ML-r²SCAN+U predicts that TaMn₂Se₆ (space group C2/m, no. 12) has a formation enthalpy of -0.71 eV per atom. ML-r²SCAN+rVV10 predicts that Ca₇YGd₆O₁₂Cl₄ (space group Amm2, no. 38) has a formation enthalpy of -3.08 eV per atom.